Estimates from a network trained on simulations for real and hypothetical materials (not calculations).

Fm$\bar{3}$m lanthanum monosulfide (100)/P6$_3$/mmc magnesium(0001) interface by ML-r2SCAN+rVV10 -> work function of LaS minus that of Mg -1.9 eV
CaCrS2O2 [R3m] by ML-r²SCAN -> μ_0M_s 0.03 T